Mo(110) on LaPO4(001) (monazite structure); ML-r2SCAN+rVV10 with HSE06 band edges; electron barrier 2.8 eV
ZnWO4(010) (wolframite type)/Sn(100) interface; ML-r2SCAN+rVV10 with HSE06 band edges; electron barrier 0.6 eV
LaScO3(100) (orthorhombic perovskite type)/Au(111) interface; ML-r2SCAN+rVV10 with HSE06 band edges; electron barrier 3.2 eV
Mg-terminated KMgF3(001) (cubic perovskite type)/Os(0001) interface; ML-r2SCAN+rVV10 with HSE06 band edges; electron barrier 5.1 eV
NaF(001) (rock salt type)/NiAl(110) interface; ML-r2SCAN+rVV10 with HSE06 band edges; electron barrier 3.3 eV
Tl(0001) on KCl(001) (rock salt structure); ML-r2SCAN+rVV10 with HSE06 band edges; electron barrier 2.5 eV
Bi2O3(−101) (bismite type)/Au(001) interface; ML-r2SCAN+rVV10 with HSE06 band edges; electron barrier 1.9 eV
WO3(001) (monoclinic tungsten trioxide type)/Ti(0001) interface; ML-r2SCAN+rVV10 with HSE06 band edges; electron barrier 0.1 eV
Sr-terminated SrZrO3(010) (orthorhombic perovskite type)/Co(0001) interface; ML-r2SCAN+rVV10 with HSE06 band edges; electron barrier 1.8 eV
WO3(−101) (monoclinic tungsten trioxide type)/Mg(0001) interface; ML-r2SCAN+rVV10 with HSE06 band edges; electron barrier -0.1 eV
Re(0001) on CeO2(111) (fluorite structure); ML-r2SCAN+rVV10 with HSE06 band edges; electron barrier 0.8 eV
BN(110) (zinc blende structure)/Na(110) interface; ML-r2SCAN+rVV10 with HSE06 band edges; electron barrier 1.4 eV
Cu3Au(111) on CaTiO3(001) (orthorhombic perovskite structure); ML-r2SCAN+rVV10 with HSE06 band edges; electron barrier 0.4 eV
Ni(111) on SrF2(110) (fluorite structure); ML-r2SCAN+rVV10 with HSE06 band edges; electron barrier 4.0 eV
Ca-terminated CaZrO3(010) (orthorhombic perovskite type)/Cd(0001) interface; ML-r2SCAN+rVV10 with HSE06 band edges; electron barrier 2.1 eV
NaTaO3(010) (orthorhombic perovskite type)/Ir(111) interface; ML-r2SCAN+rVV10 with HSE06 band edges; electron barrier 1.0 eV